Every entry in this file is a machine-learned estimate of what the listed functional would return, not a calculated or measured result. Some random noise has been added.

The value we adopt for the surrogate HSE06 binding energy (drop in energy from two distant neutral defects to one neutral pair) of a pair of adjacent defects in SiGe, ordered as zinc blende (the real alloy is random) comprising vanadium at an interstitial site and one Y atom in place of a host Si atom is 2.2 eV.
The short answer is that the surrogate HSE06 pairwise binding energy for an interstitial B atom and the B_Ge substitutional defect on neighbouring sites in germanium (remark: all defects neutral) is 2.3 eV.
The surrogate HSE06 value of the binding energy (separated minus paired, all defects neutral) for a complex of the Ga_Si substitutional defect and substitutional Co at nearest-neighbour separation in silicon is about 0.0 eV.
Question: For a pair of adjacent defects in SiGe, ordered as zinc blende (the real alloy is random) comprising the Sc interstitial and one Fe atom in an interstitial position, what is the association energy (energy released on pairing, with all species neutral) in surrogate HSE06? Answer: 1.5 eV.
Estimated binding energy (separated minus paired, all defects neutral) for the Ti-on-La substitution paired with one Fe atom in an interstitial position at nearest-neighbour distance in La2O3 (surrogate HSE06): about 2.36 eV.
Surrogate HSE06 | the H-on-Si substitution immediately neighbouring one Ru atom in place of a host Ge atom in SiGe | defect-pair binding energy (all species neutral, positive for attraction) | 1.40 eV
Note that the surrogate r2SCAN segregation energy per atom (most stable interface position minus a position inside the semiconductor) for Nb at an interstitial site at the junction of ErPt3 and SiGe(001) (remark: an idealized interface) is -1.9 eV.
Surrogate HSE06 | a defect pair in Ge with Ag occupying one Ge site next to substitutional vanadium on the Ge site | pair binding strength (energy by which the neutral pair lies below its separate neutral constituents) | 0.7 eV
The surrogate r2SCAN functional places the interfacial dopant segregation energy for Bi substituting for Ge at the interface that Ge(111) forms with Ir2Si (remark: an idealized interface) at -1.4 eV.
Estimated binding energy (energy released when two neutral defects form a neutral pair) for the nearest-neighbour pair of interstitial Pt and an extra Pt atom between lattice sites in Ge (surrogate HSE06): about 0.65 eV.
In the case of a single Au interstitial immediately neighbouring Zn occupying one W site in WSe2 (P63/mmc) (remark: all defects neutral), the defect-defect binding energy from surrogate HSE06 is 1.1 eV.
What does surrogate HSE06 give for the binding energy (separated minus paired, all defects neutral) of one C atom in place of a host S atom and O occupying one S site side by side in monolayer WS2? about 0.02 eV.
The surrogate r2SCAN value of the solute segregation energy (energy with the dopant at its preferred interface site less that with it in the semiconductor) for one Ni atom in an interstitial position at the interface that Si(110) forms with Ta3Sn (remark: an idealized interface) is about -2.1 eV.
Next is bixbyite Sc2O3 with the Bi_O substitutional defect sitting right next to Cl occupying one O site, where surrogate HSE06 puts the binding energy (cost of moving the two defects far apart, all species neutral) at 2.6 eV.
Q: What is the surrogate r2SCAN relaxed work of separation for Ga-ended Ti2GaC(0001) (211 MAX structure) covered first with H at an areal density of 12.3 nm^-2 and then with Pt(111) (remark: not checked against measurements)? A: 1.7 J/m2.
